Machine-learning estimates, not calculations

With ML-estimated HSE06, we obtain for a Co atom at an interstitial site next to an extra, interstitial Fe atom in diamond cubic Si (Fd-3m) a binding energy for Co_i(+1) + Fe_i(+1) → Co_i–Fe_i(+2) of -0.18 eV.

Calculations on the interstitial Sb atom in charge state +1 in rutile SnO2 with ML-predicted r2SCAN yield a hopping barrier for long-range diffusion of 0.89 eV.

With ML-r2SCAN, we obtain for vacancy-assisted C on O sites (with V_O) [-2] in quartz-type GeO2 an energy barrier for diffusion (excluding formation) of 3.47 eV.

With surrogate HSE06, we obtain for a tin atom occupying a hafnium site paired with an extra, interstitial hydrogen atom in HfO2 (Pca21) an association energy for Sn_Hf(-2) + H_i(-1) → Sn_Hf–H_i(-3) of 0.32 eV.

With estimated HSE06, we obtain for a single Ga atom replacing Hf paired with substitutional Sc on the Hf site at nearest-neighbour distance in HfZrO4 (Pc) (an ordered alloy) a binding energy (positive if they attract) (Ga_Hf(+1) + Sc_Hf(0) → Ga_Hf–Sc_Hf(+1)) of 0.88 eV.

Calculations on As on N's site next to Zr on Al's site in w-AlN with ML-predicted HSE06 yield a binding energy for E_F pinned at mid-gap of 0.13 eV.

Calculations on Zn_Au with a neighbouring V_Au in Au (Fm-3m) (fcc) with ML-predicted r2SCAN yield a migration barrier of 0.52 eV.

Calculations on the Ge_B substitutional defect and Zr substituting for B on neighbouring sites in bulk hexagonal BN with ML-estimated HSE06 yield a binding energy (positive if they attract) (between neutral defects) of 2 eV.